- amorphous Si76Mg18B6 oxynitride with 13% N: ML-r²SCAN+rVV10 (remark: a learned potential made the glass) gravimetric density 2.5 g/cm3
- InAs1−xPx (x = 0.875)–Al0.8125Ga0.1875As0.25Sb0.75 heterointerface, coherently strained to (001)-oriented Hg0.25Cd0.75S: ML-HSE06 + SOC (remark: this method failed a lab check) valence band offset Ev(InAs0.125P0.875) − Ev(Al0.8125Ga0.1875As0.25Sb0.75) -0.7 eV
- Ti8Cu3Sb4Pd9 in C2/m, (100) surface: ML-r²SCAN surface energy 1.4 J m-2
- double-layer GaFeTe: ML-r²SCAN+rVV10 (remark: this method failed a lab check) energy per unit area required to separate the layers 0.34 J m-2
- H7C6N4F in Cmcm, orthorhombic: ML-HSE predicted bandgap 4.5 eV
- Cu4Mn2Ti2K3P7 in P-3m1, trigonal: ML-r²SCAN rigidity modulus 34 GPa
- NbBi4O7Cl3 in Pc, monoclinic, (10-2) surface: ML-r²SCAN+D4 ionization potential 6.7 eV
- Zn3Mo2O9(001) covered by PrH2(111): ML-r²SCAN+rVV10 (remark: this method failed a lab check) work per unit area to separate the interface into two free surfaces 1.6 J m-2
- Nb2Cd2Bi in P-6m2: ML-r²SCAN E_form 0.1 eV/atom
- As38Sb7Te55 glass (at.%): ML-r²SCAN+D3 (remark: a learned potential made the glass) formation energy per atom (ΔEf) 0.1 eV/atom
- Ga30K12Si40Sb18 glass (at.%): ML-r²SCAN+rVV10 (remark: a learned potential made the glass) Young's modulus 59 GPa
- amorphous Bi41W31Zr19P9 oxide: ML-r²SCAN with HSE06's shift (remark: a learned potential made the glass; this method failed a lab check) predicted optical gap E_opt from Tauc extrapolation 3.9 eV
- KAuO2(011) with a KTbS2(10-11) overlayer: ML-r²SCAN+rVV10 with HSE06 band edges (remark: 4f levels left out) valence band offset Ev(KTbS2) − Ev(KAuO2) 0.7 eV
- VSn2/α-Ga2O3(11-20) contact: ML-r²SCAN interface energy 0.0 J m-2
- NiCu6Ga3MnZr in I4mm, tetragonal: ML-r²SCAN rigidity modulus 47 GPa
- PbNa6Se4 in P63mc, hexagonal: ML-r²SCAN+rVV10 (remark: without LO-TO splitting) highest Γ-point phonon frequency 205 cm-1
- Zn6PtNi5 in Cmmm, orthorhombic: ML-r²SCAN predicted bandgap 0.0 eV
- Ca3SbO in Pm-3m, cubic, (210) surface: ML-r²SCAN+rVV10 work function φ 3.0 eV
- Ag2SnBAu3O7 in P212121, orthorhombic, Sb_Sn defect: ML-r²SCAN with HSE06 band edges (remark: further charges may be stable) ε(0/+) − Ev 1.3 eV
- VLi6O5Cl in P2, monoclinic: ML-r²SCAN electron effective mass m* 15 mₑ
- Dy2O2Te(103) with a tetragonal PbTiO3(100) overlayer: ML-r²SCAN+rVV10 with HSE06 band edges (remark: 4f levels left out) valence band offset Ev(PbTiO3) − Ev(Dy2O2Te) -1.9 eV
- B12As2H21AuC6N12 in P-1, triclinic: ML-r²SCAN+rVV10 hole mass 3 mₑ
- MgSrAsF in P4/nmm, tetragonal: ML-HSE predicted bandgap 2.4 eV
- La10AgSnSe8 in P-6m2: ML-r²SCAN+rVV10 E_form -1.9 eV/atom
- Si2B11P in Cmc21: ML-rev-vdW-DF2 predicted bandgap 1.8 eV
- CdAuTi2 in R-3m, rhombohedral: ML-r²SCAN+rVV10 rigidity modulus 46 GPa
- CuZn(110)/AlN(11−20) stack: ML-r²SCAN+rVV10 (remark: this method failed a lab check) reversible work per unit area to separate the interface into two free surfaces 1.6 J m-2
- ordered HgGeAs0.5P1.5 in C2, monoclinic, Fe_Hg defect: ML-HSE (remark: further charges may be stable) ε(-/0) − Ev 0.7 eV
- Im-3m W(111) on P42/nmc ZrSe2(101): ML-r²SCAN+rVV10 (remark: this method failed a lab check) work per unit area to separate the interface into two free surfaces 2.2 J m-2
- (Al2O3)0.35(SiO2)0.601(Sc2O3)0.049 glass: ML-HSE (remark: a learned potential made the glass) predicted band gap including tail states 5.6 eV
- W2V2O11 in P21/c, monoclinic, (001) surface: ML-r²SCAN+U surface energy 0.3 J m-2
- SrCuAs(0001) covered by LaCuOSe(101): ML-r²SCAN+rVV10 (remark: this method failed a lab check) work per unit area to separate the interface into two free surfaces 1.1 J m-2